Estimates, from a fitted model

The ML-estimated direct bandgap exhibited by Mg0.75Fe0.25WO4 is 2.15 eV. The ML-estimated direct bandgap exhibited by Ba2H3Cl [P-3m1] is 3.38 eV.